Estimates from a network trained on simulations for materials that may not exist (not calculations)

Compound & Symmetry & System & Theory & Mean tensile surface stress (τ$_{11}$ + τ$_{22}$)/2 [N/m] \\
\hline
BaY2NiO5 & Immm & (011) surface & ML-r2SCAN+U & 0.95 \\
CaGeS$_3$(110) slab & No. 14 & - & ML-r2SCAN+rVV10 & 0.37 \\
Mg6Ga5Sn & Immm & (121) surface & ML-r2SCAN & 1.21 \\
Li$_3$Ni$_4$Ge$_2$(0001) slab & No. 164 & - & ML-r2SCAN & 1.64 \\